# Properties predicted by machine learning for known or invented materials

ML-DFT-r2SCAN run on Cu6O10Ra2TaZr [Fm-3m, cubic] finished: mean sound speed = 2.75 km/s